Machine-learning estimates (not calculations):

a film of Cu3Au(111) on BaWO4(101) was studied in ML-r2SCAN+rVV10 with HSE06 band edges, where its electron barrier equals 3.02 eV.
SnPb2Cl6 [C2/c] was studied in ML-HSE06 hybrid DFT, where its electronic permittivity equals 4.48.
the β-Al1.25Ga0.75O3/β-Al1.25In0.5Ga0.25O3 interface grown on β-Sc2O3(−201) was studied in an ML model of a dielectric-dependent hybrid+SOC (remark: this method failed a lab check), where its electron barrier from the first layer into the second equals -0.48 eV.
Within ML-r2SCAN meta-GGA, rhombohedral Ir2Sm3 [R-3] is found to have a formation energy of -0.78 eV/atom.
Within ML-r2SCAN meta-GGA, Sc3FeC4/SiGe(110) is found to have an interface energy of 0.27 J/m².
Within ML-HSE06+SOC, the Hg0.1875Mg0.8125S/In0.75Ga0.25P interface grown on ZnS0.75Te0.25(110) (remark: this method failed a lab check) is found to have a hole barrier from the first layer into the second of -1.58 eV.
Within ML-r2SCAN+rVV10 with HSE06 band edges, a S-on-Tl antisite defect (S_Tl) in monoclinic TlKGeS3 [C2/m] (growth conditions most conducive to defect formation) (remark: further charges may be stable) is found to have a formation energy with Fermi level in mid gap of 0.96 eV.
Within ML-r2SCAN+rVV10, monolayer phosphorene on ZrSiS is found to have a unrelaxed work of separation of 0.31 J/m².
Within ML-r2SCAN+rVV10, glassy Si–B–O–N (28.4 at.% Si, 10.5 at.% B, 38.5 at.% O and 22.6 at.% N) (remark: a learned potential made the glass) is found to have a Young's modulus of 106 GPa.
The (100) surface of B2Mo3O12 [Pbcn] was studied in an ML model of the study of adsorption in HSE06+D4 (starting from r2SCAN's structures), where its adsorption energy of H by HSE06+D4 equals -0.02 eV.
The (001) surface of MnTaS4 [P2/m] was studied in ML-r2SCAN+rVV10, where its work function equals 5.64 eV.
Within ML-r2SCAN meta-GGA, a neutral N vacancy in Zr2GeN [P63/mmc] (N-rich) is found to have a formation energy of 4.08 eV.
Within ML-r2SCAN+rVV10, Li3MnScTiO6 [C2] is found to have a formation energy of -2.84 eV/atom.
glassy SnGeTeSe (atomic ratio Sn:Ge:Te:Se = 30:12:36:22) was studied in ML-r2SCAN with HSE06's shift (remark: a learned potential made the glass; this method failed a lab check), where its predicted Tauc gap equals 0.55 eV.
the Al0.0625Ga0.9375As0.75P0.25/Ge interface grown on GaAs(110) was studied in ML-HSE06+SOC (remark: this method failed a lab check), where its hole barrier from the first layer into the second equals -0.70 eV.
Within ML-r2SCAN meta-GGA, Ta2Nb2CdSiO13 [Pnma] (remark: without LO-TO splitting) is found to have a highest zone-center phonon of 1048 cm-1.